Values estimated by a neural network (not calculations).

NaPdAl4As2 (R-3m, #166) by ML-r²SCAN -> plasma frequency 3.69 eV
C4H6CdN8S2(1 0 0) surface (Amm2, #38), from the bulk band edges by ML-HSE -> ionization energy 6.45 eV
β-Al0.25In0.5Ga1.25O3/β-Al1.25In0.25Ga0.5O3 on β-Ga2O3(001) by an ML model of a dielectric-dependent hybrid+SOC (remark: this method failed a lab check) -> hole barrier from the first layer into the second 0.41 eV
MnSiP5(0 1 0) surface (P1, #1) by ML-r2SCAN+rVV10 -> surface energy 1.46 J/m2
K(110) deposited on B-terminated aluminium diboride-structured YB2(0001) by ML-r2SCAN+rVV10 (remark: this method failed a lab check) -> work of separation 1.90 J/m²
a-SiO2-Y2O3 (molar ratio 93:7) by ML-r²SCAN (remark: a learned potential made the glass) -> formation energy -3.01 eV/atom
P42/mnm TaO2(100) on C2/c LaNbO4(010) by ML-r2SCAN+rVV10 (remark: this method failed a lab check) -> work of separation 1.26 J/m²
CsPd8Zn2Al4As2 (P4/mmm) by ML-r²SCAN -> bulk modulus 58 GPa
C4H2ClN3O2 (R3, #146) by ML-r2SCAN+rVV10 -> mean lattice thermal conductivity with one isotope of each element at 300 K by the Boltzmann equation in r2SCAN 1.53 W/(m K)
crystalline ScCo/a-SiO2 interface by ML-r²SCAN (remark: a learned potential made the glass) -> unrelaxed work of separation 3.04 J/m²
BaCaO2 (Pnma, #62), La incorporated on the Ba sublattice by ML-HSE (remark: further charges may be stable) -> transition level above valence band (+1/0) 4.22 eV
Ag3AsS4 (Pmn21) by ML-r2SCANh -> electronic permittivity 6.45
V(110) on CeO2(110) (fluorite structure) by ML-r2SCAN+rVV10 with HSE06 band edges -> electron barrier 0.50 eV
Cs2Ra2YGeBiS8 (P21, #4) by ML-r2SCAN+rVV10 -> predicted band gap 2.36 eV
CaAm3F12 (R-3c, #167) by ML-r²SCAN -> energy of formation -3.89 eV/atom
GaS (P-6m2, #187), Cl incorporated on the S sublattice, growth conditions giving the lowest defect formation energy by ML-r2SCAN+rVV10 with HSE06 band edges (remark: further charges may be stable) -> formation energy with Fermi level in mid gap 1.11 eV
monolayer WSSe (Se side down) supported on HfTe2 by ML-r2SCAN+rVV10 -> unrelaxed work of separation 0.27 J/m²
a-S74Si22Ge4 by ML-HSE (remark: a learned potential made the glass) -> predicted gap without tail states 3.56 eV
TmTaOs2 (P4/mmm, #123) by ML-r²SCAN -> plasma frequency 3.59 eV
Sc4MgIr5 (P4/mmm, #123) by ML-r²SCAN -> bulk modulus 173 GPa
a-Te42Se24Ge23Ga11 by an ML model of a learned potential -> density 5.01 g/cm³
Rb2PtI2Br4 (I4/mmm, #139) by ML-r2SCAN+U -> hole mass 1.28 m_e
film of Nb(110) on WS2(0001) by ML-r2SCAN+rVV10 with HSE06 band edges (remark: this method failed a lab check) -> electron barrier 0.68 eV
MgH2P2O7 (C2/c, #15), Li incorporated on the Mg sublattice by ML-DD-RSH-CAM (remark: further charges may be stable) -> transition level above valence band (0/-1) 3.24 eV
Rb2NbCl6 (I4/mmm, #139) by ML-r2SCAN+rVV10 -> hole mass 7.4 m_e
MnP2O6 (C2/c, #15) by ML-HSE -> electronic permittivity 2.56
a-Te64Sb21Ge11As4 by ML-r2SCAN+D3 (remark: a learned potential made the glass) -> formation energy 0.03 eV/atom
VMoB2(1 1 1) surface (Amm2, #38) by ML-r²SCAN -> surface energy 3.08 J/m2
Cd0.8125Zn0.1875Te/Cd0.1875Zn0.8125Te, coherently strained to (001)-oriented AlAs0.625Sb0.375 by ML-HSE06+SOC (remark: this method failed a lab check) -> electron barrier from the first layer into the second 0.54 eV
TiBa2O4 (P-1) by ML-r2SCAN+U -> predicted band gap 4.49 eV
a-TiO2-Ta2O5-ZrO2-Bi2O3 (molar ratio 45.5:18.2:24.7:11.7) by ML-r2SCAN+rVV10 (remark: a learned potential made the glass) -> formation energy -3.01 eV/atom
YMn2Si2GeRh3 (I-4, #82) by ML-r²SCAN -> bulk modulus 148 GPa